Machine-learned estimates follow: all values approximate what the named method would give, and none is a calculation or measurement. Some random noise has been added.

In this work, the neutral binding energy (referenced to the two isolated neutral defects, positive if pairing is favoured) for N at an interstitial site in the first coordination shell of C occupying one N site in AlN at the surrogate HSE06 level is 3.41 eV.
Our surrogate HSE06 estimate of the neutral-pair binding energy (positive when the pair is more stable than its separate neutral parts) for rock-salt MgO containing interstitial Al and interstitial Ni as nearest neighbours is 2.7 eV.
We consider the Zr_Mo substitutional defect adjacent to one Cu atom adsorbed on the sheet in monolayer MoSe2, for which the surrogate HSE06 pair binding energy (energy of the isolated neutral defects minus that of the neutral pair) is 1.56 eV.
[surrogate HSE06] The association energy (energy released on pairing, with all species neutral) for the nearest-neighbour pair of the C_O substitutional defect and Be substituting for Mg in MgO (Fm-3m) is about 1.2 eV.
With exchange and correlation described by surrogate HSE06, the pair binding energy (energy of the isolated neutral defects minus that of the neutral pair) for the F vacancy in fluorite CaF2 after capturing the Cu_i defect is about 1.5 eV.
Note on a complex of the Ca_Zr substitutional defect and interstitial Zr at nearest-neighbour separation in ZrSiO4: neutral-pair binding energy with surrogate HSE06 is 8.00 eV.
For a system consisting of one Zn atom in an interstitial position and Te on the O sublattice side by side in fluorite CeO2, the surrogate HSE06 pair binding energy (neutral charge states, negative if unbound) is -0.02 eV.
Next is the nearest-neighbour configuration of Si at a site normally held by N and S at a site normally held by N in AlN, where surrogate HSE06 puts the binding energy (energy released when two neutral defects form a neutral pair) at 3.5 eV.
